Estimated by a model fitted to DFT

Within ML-r²SCAN+rVV10, the CuGaS2 (110) [I-42d]/AlP (110) [F-43m] interface is found to have a work of separation of 1.8 J m-2. Within ML-r²SCAN+rVV10, the Pm (0001) [P63/mmc]/InSb (111)A [F-43m] interface (remark: this method failed a lab check: work of separation) is found to have a work of separation of 2.2 J m-2. the CaAg (001) [Cmcm]/BaMoO3 (110) [Pm-3m] interface was studied in ML-r²SCAN+rVV10, where its work of separation equals 1.5 J m-2. Within ML-r²SCAN+rVV10, the Ir (111) [Fm-3m]/Cu2CdGeSe4 (001) [I-42m] interface (remark: this method failed a lab check: work of separation) is found to have a work of separation of 1.5 J m-2. Within ML-r²SCAN+rVV10, the Pa (110) [I4/mmm]/La2BiO2 (103) [I4/mmm] interface is found to have a work of separation of 2.1 J m-2. Within ML-r²SCAN+rVV10, P-421c Pd4Se(100) on P63/mmc PtSb(10-10) is found to have a work of separation of 2.7 J m-2. Fm-3m ThN(111) on P63/mmc Mg(10-10) was studied in ML-r²SCAN+rVV10, where its work of separation equals 1.8 J m-2. the rock salt-structured ScN (001)–In (101) interface was studied in ML-r²SCAN+rVV10 (remark: this method failed its lab check), where its work of separation equals 0.9 J m-2. I-4 ZnGa2Se4(001) on I41/a BaMoO4(001) was studied in ML-r²SCAN+rVV10, where its work of separation equals 0.8 J m-2. the AgLaOS (001) [P4/nmm]/Ge3N4 (10-10) [P31c] interface was studied in ML-r²SCAN+rVV10, where its work of separation equals 1.8 J m-2. Within ML-r²SCAN+rVV10, the SrZn2As2 (10-11) [P-3m1]/Mg3NF3 (100) [Pm-3m] interface is found to have a work of separation of 0.7 J m-2. the ThTe (111) [Pm-3m]/NbIr (101) [P4/mmm] interface was studied in ML-r²SCAN+rVV10, where its work of separation equals 3.1 J m-2. Within ML-r²SCAN+rVV10, the CoPt (001) [P4/mmm]/PdGe (111) [Pnma] interface is found to have a work of separation of 3.9 J m-2. the Zr2InN (0001) [P63/mmc]/WSi2 (101) [I4/mmm] interface was studied in ML-r²SCAN+rVV10, where its work of separation equals 4.2 J m-2. the rutile-structured IrO2 (110)–Ni (001) interface was studied in ML-r²SCAN+rVV10 (remark: this method has passed no lab check, and failed one on pairs that react), where its work of separation equals 3.1 J m-2. Within ML-r²SCAN+rVV10, the K2O (111) [Fm-3m]/ZnTe (111)A [F-43m] interface is found to have a work of separation of 0.8 J m-2.